Estimates, from a fitted model

# ML-estimated dielectric constant; ML-estimated enthalpy of formation ΔH_f [eV atom⁻¹]; ML-estimated highest optical phonon frequency [cm⁻¹]; ML-estimated band gap [eV]
EuBr3: 8.0 -2.03 183 2.45
Na0.9Ag1.1MoO4: 8 -1.64 862 3.36
MgCo2SnO6: 12 -1.82 680 1.90
Zn(SCl3)2: 5.3 -0.65 504 3.23
LaPSe4: 12 -1.09 440 2.18
Eu2Te3O12: 12 -1.91 820 3.09
LaCa3Ta3O12: 31 -3.39 867 4.57
TbMgO3: 17 -3.33 651 5.02
Rb3MnO2: 10 -1.38 445 1.86
Ba2ZnTi2O7 (P-42_1m): 19 -3.13 815 4.02
Rb2Sn0.25Ti0.75Ge3O9: 11 -2.22 930 3.82
Na3Li0.5Ag0.5WO5: 10 -2.03 858 3.16
Gd0.04Y0.96Cl3: 6.2 -2.64 299 6.15
PbI4: 8 -0.32 156 1.64
BaLi2Ta2O7 (Cmcm): 39 -3.03 874 3.85
KLaI4O12: 11 -1.06 799 4.28